{"formula": "BaY2MgTe5(001) surface", "sg": "Pnma", "case": "from the bulk band edges", "xc": "ML-r2SCAN", "ionization potential [eV]": 4.98}